ML estimates for known or invented materials (not first-principles results):

Calculations on LiLu3S6 [P-3m1] with ML-rev-vdW-DF2 yield a D_calc of 5.50 g cm⁻³. Calculations on Sr8Lu3InSb4O24 [Cc] with ML-r²SCAN with spin–orbit coupling yield an electronic band gap at the r2SCAN+SOC level of 3.73 eV.